Machine-learning estimates, not calculations

Compound; Space group; System; Functional; Remark; Result
zinc-blende ZnS; -; nearest-neighbor pair of a F_i interstitial and Al substituting for Zn; ML-HSE06; -; reaction energy gain for Al_Zn(+1) + F_i(0) → Al_Zn–F_i(+1) 0.23 eV
ferroelectric orthorhombic HfO2; -; interstitial Na atom in the first coordination shell of the Ta_Hf substitutional defect; ML-estimated HSE06; shallow levels aren't counted; distance of the 0/-2 level below the conduction band 1.07 eV
wurtzite AlN; -; beryllium on the aluminum site paired with strontium at an aluminum site; ML-HSE06; -; complex binding energy, Be_Al(-1) + Sr_Al(0) → Be_Al–Sr_Al(-1) 0.86 eV
Hf0.5Zr0.5O2 in hafnia's polar orthorhombic form, with Hf and Zr in alternate (001) planes; -; one Se atom in place of a host O atom adjacent to the P_O substitutional defect; estimated HSE06; shallow levels aren't counted; energy of the +7/+5 transition below the conduction band bottom 4.06 eV
A-type La2O3; -; nearest-neighbor pair of a C_O substitution and a B_La substitution; ML-HSE06; shallow levels aren't counted; transition level above valence band (+6/+4) 2.22 eV
Cu2O; -; Sn_i carrying total charge +2, cuprite; estimated HSE06; -; migration barrier 0.7 eV
ZrSiO4; I41/amd; first-neighbour pair formed by Ca occupying one Zr site and the N_O substitutional defect; estimated HSE06; -; binding energy (attraction positive) for Ca_Zr(-2) + N_O(+2) → Ca_Zr–N_O(0) 2 eV
InGaZnO4; P2/m; nearest-neighbor pair of a Re_Zn substitution and Hf replacing a Ga atom, an ordered alloy; ML-HSE06; -; binding energy (positive if they attract) (Hf_Ga(+1) + Re_Zn(+3) → Hf_Ga–Re_Zn(+4)) -0.77 eV
zinc-blende GaAs; F-43m; nearest-neighbour pair of F on the As sublattice and a single Se atom replacing As; surrogate HSE06; shallow levels aren't counted; thermodynamic +3/+1 level above the valence band 0.33 eV
β-Si3N4; -; Na_Si substitutional defect directly beside an interstitial Fe atom; ML-HSE06; -; fixed-charge binding energy for Na_Si(0) + Fe_i(+1) → Na_Si–Fe_i(+1) 2.69 eV
ZnTe; -; Al(i) with charge +3, zinc-blende; ML-estimated r2SCAN; -; kinetic barrier to long-range diffusion 1.19 eV
germanium; -; one S atom in place of a host Ge atom as a nearest neighbour of an interstitial Li atom; ML-estimated HSE06; -; energy released by the reaction S_Ge(0) + Li_i(+1) → S_Ge–Li_i(+1) 0.61 eV